As<sub>3</sub>F<sub>2</sub>Mn<sub>4</sub>Pd<sub>2</sub>Ti (C222<sub>1</sub>, orthorhombic), (110)-oriented surface by ML-r²SCAN → DFT-r2SCAN adsorption energy of atomic hydrogen -0.29 eV
B<sub>2</sub>BaSe<sub>6</sub>Si (P1, triclinic), (02-1)-oriented surface by ML-RPBE → E<sub>ads</sub> of OH (RPBE) 0.02 eV